Machine-learning estimates, not calculations

| Compound | Space group | Case | Theory | Result |
|---|---|---|---|---|
| cubic In2O3 | - | substitutional Sb on the In site and a single O vacancy on neighbouring sites | surrogate HSE06 | binding energy of the pair in charge state +2 0.06 eV |
| α-Al2O3 | - | single Se atom replacing O and Zr occupying one Al site on neighbouring sites | ML-predicted HSE06 | energy gain upon Se_O(0) + Zr_Al(-1) → Se_O–Zr_Al(-1) 0.73 eV |
| zinc-blende AlAs | F-43m | Re on Al's site next to S on As's site | ML-HSE06 | binding energy when E_F lies at the valence band's top -0.76 eV |
| rutile SnO2 | P42/mnm | Sc occupying one Sn site next to a single Al atom replacing Sn | ML-predicted HSE06 | energy lowering upon pairing, Al_Sn(-1) + Sc_Sn(-1) → Al_Sn–Sc_Sn(-2) -0.35 eV |
| monoclinic HfO2 | - | Ni_i interstitial beside a Sr atom occupying a Hf site | ML-estimated HSE06 | charge-conserving binding energy for Sr_Hf(-1) + Ni_i(+2) → Sr_Hf–Ni_i(+1) 1.76 eV |
| wurtzite ZnO | - | C on Zn's site next to Sn on Zn's site | estimated HSE06 | fixed-charge binding energy (q = 0) 1.25 eV |
| α-quartz SiO2 | - | S in place of one O atom paired with interstitial C | ML-estimated HSE06 | neutral-state association energy 1.07 eV |
| 4H-SiC | P63mc | nearest-neighbor pair of a Mn atom at an interstitial site and a V_C vacancy | ML-HSE06 | binding energy of the pair in charge state +3 1.02 eV |